Estimates, from a fitted model

compound | ML-estimated formation energy [eV/atom]
Fe2.679Pr0.141Al0.05O4, -1.84
V2Ba3Se9, -1.31
terbium(III) selenide (Tb2Se3), -2.11
HoSmSiO5, -3.70
Fe2VHO5, -1.83
SrH2Br2O7, -0.84
Mn3TiRb8Cl24, -1.75
Au2Y, -0.81